Estimated by a model fitted to DFT

crystal  symmetry  system  theory  remark  result
monoclinic ordered Hf0.5Zr0.5O2  No. 7  W–vacancy defect pair (W(Hf)–V(Zr)), chemically ordered alloy  surrogate DFT-HSE06  shallow levels aren't counted  transition level above valence band (-4/-5) 5.27 eV
orthorhombic HfO2 (hafnium oxide)  No. 29  Se–W defect pair (Se(O)–W(Hf))  estimated DFT-HSE06  shallow levels aren't counted  transition level above valence band (+2/+1) 3.09 eV
c-boron arsenide  -  F–vacancy defect pair (F(As)–V(As))  estimated DFT-HSE06  shallow levels aren't counted  transition level above valence band (+2/+1) 0.02 eV
CuAu-I ordered In0.5Ga0.5As  No. 115  Al–vacancy defect pair (Al(Ga)–V(In)), chemically ordered alloy  ML-estimated DFT-HSE06  shallow levels aren't counted  transition level above valence band (-1/-2) 0.46 eV